Machine-learning estimates, not calculations

Compound	Functional	Remark	Result
I41/amd Sn(101) on P3121 Te(10-10)	ML-estimated r2SCAN+rVV10	this method failed a lab check: work of separation	work of separation per unit area 0.5 J/m2
Ga(100)/LaCu2(0001)	ML-estimated r2SCAN+rVV10	-	work of separation per unit area 2.6 J/m2
RuO2(101)/WC(10-10)	ML-estimated r2SCAN+rVV10	-	work of separation per unit area 2.8 J/m2
Cu3Au(111)/PbF2(111) interface	ML-estimated r2SCAN+rVV10	this method failed a lab check: a work of adhesion's change between two substrates	interface separation energy 0.8 J/m2
Pd7Se4(100)/HfH2(101)	ML-estimated r2SCAN+rVV10	-	work of separation per unit area 2.5 J/m2
Hf3Te2(001)/InN(10-10)	ML-estimated r2SCAN+rVV10	this method failed a lab check: work of separation	work of separation per unit area 0.6 J/m2
RuO2(110)/Al(100)	ML-estimated r2SCAN+rVV10	-	work of separation per unit area 3.4 J/m2
Fd-3m LiGa(100) on Pnma Nb2C(100)	ML-estimated r2SCAN+rVV10	-	work of separation per unit area 2.9 J/m2